Values estimated by a neural network for real and hypothetical materials.

tetragonal Sr₂Cs₃Cl₇ in I4/mmm, #139, (101) surface
functional: ML-r2SCAN+rVV10
E_vac − E_VBM: 6.36 eV

rhombohedral K₂CaSe₂O₆ in R3̄m, #166, (0001) surface
functional: ML-r²SCAN
E_vac − E_VBM: 4.57 eV

triclinic tellurium trioxide in P1̄, #2, (001) surface
functional: ML-r²SCAN
E_vac − E_VBM: 8.45 eV

monoclinic Pd₂K₂O₅ in C2/m, #12, (001) surface
functional: ML-r²SCAN
E_vac − E_VBM: 2.45 eV

orthorhombic aluminum antimonate in Pnc2, #30, (010) surface
functional: ML-r2SCAN+rVV10
E_vac − E_VBM: 8.36 eV

rhombohedral LaLiO₂ in R3̄m, #166, (0001) surface
functional: ML-r²SCAN
E_vac − E_VBM: 4.62 eV

monoclinic GaMgZnPN₄ in Pc, #7, (111) surface
functional: ML-r²SCAN
E_vac − E_VBM: 4.79 eV

orthorhombic LiScC₂N₄ in Pbcn, #60, (111) surface
functional: ML-r²SCAN
E_vac − E_VBM: 5.76 eV

trigonal calcium magnesium oxide in P3₁21, #152, (011̄2) surface
functional: ML-r²SCAN
E_vac − E_VBM: 4.60 eV

MgB4O7 in Ama2, (100) surface
functional: ML-r2SCAN+rVV10
E_vac − E_VBM: 8.23 eV

rhombohedral GeGa₂Te₄ in R3̄m, #166, (0001) surface
functional: ML-r2SCAN+rVV10
E_vac − E_VBM: 4.63 eV

triclinic ULi₂Se₂O₁₀ in P1̄, #2, (100) surface
functional: ML-r²SCAN
E_vac − E_VBM: 8.17 eV

monoclinic Ga₂PdO₄ in C2/m, #12, (100) surface
functional: ML-r²SCAN
E_vac − E_VBM: 5.50 eV

HgPdCl6 in P-31c, (10-12) surface
functional: ML-r2SCAN+rVV10
E_vac − E_VBM: 7.65 eV

SrCa2SbO6 in P1, (1-10) surface
functional: ML-r²SCAN
E_vac − E_VBM: 4.84 eV

orthorhombic BaGe₂B₂O₈ in Pnma, #62, (100) surface
functional: ML-r²SCAN
E_vac − E_VBM: 6.81 eV